Machine-learning estimates, not calculations

Task: estimate the ML-HSE06 hybrid DFT result for a complex of interstitial Cr and Si-site Nb in alpha-quartz silicon dioxide (remark: shallow levels aren't counted).
Answer: donor level (+1/0) above E_v 4.54 eV

Task: estimate the ML-HSE06 hybrid DFT result for interstitial Co next to interstitial Mn in HfSiO4 (I41/amd) (remark: shallow levels aren't counted).
Answer: acceptor ionization energy (0/-1) 5.97 eV

Q: What does ML-estimated HSE06 hybrid DFT give for P on N's site next to interstitial C in BN (F-43m) (remark: shallow levels aren't counted)?
A: The acceptor ionization energy (0/-1) is 4.35 eV.

Q: What does estimated HSE06 hybrid DFT give for a complex of interstitial Na and Zr-site In in HZO (Pc) (an ordered alloy) (remark: shallow levels aren't counted)?
A: The donor level (+1/0) above E_v is 0.49 eV.

Task: estimate the ML-predicted HSE06 hybrid DFT result for a complex of interstitial Cr and O-site N in monoclinic zirconium dioxide (P2_1/c) (remark: shallow levels aren't counted).
Answer: transition level (+5/+2) above E_v 1.15 eV

Task: estimate the ML-predicted HSE06 hybrid DFT result for a complex of Ga-site Sr and O-site S in monoclinic gallium(III) oxide (remark: shallow levels aren't counted).
Answer: transition level (+1/-1) above E_v 2.16 eV

Task: estimate the ML-predicted HSE06 hybrid DFT result for a complex of interstitial Li and a vacancy on the Si sublattice in zircon (ZrSiO4) (remark: shallow levels aren't counted).
Answer: transition level (0/-3) above E_v 2.4 eV

Task: estimate the ML-estimated HSE06 hybrid DFT result for a complex of interstitial Be and a lattice vacancy in silicon-I (remark: shallow levels aren't counted).
Answer: donor level (+1/0) above E_v 0.35 eV

Task: estimate the surrogate HSE06 hybrid DFT result for Ga on Si's site next to interstitial Li in beta-Si3N4 (P63/m) (remark: shallow levels aren't counted).
Answer: transition level (0/-2) above E_v 5.2 eV

Task: estimate the ML-estimated HSE06 hybrid DFT result for a complex of interstitial F and C-site vanadium in 4H-silicon carbide (P6_3mc) (remark: shallow levels aren't counted).
Answer: double acceptor level (-1/-2) above E_v 3.12 eV

Task: estimate the surrogate HSE06 hybrid DFT result for Re on Al's site next to interstitial Fe in θ-Al2O3 (C2/m) (remark: shallow levels aren't counted).
Answer: transition level (+5/+4) above E_v 0.02 eV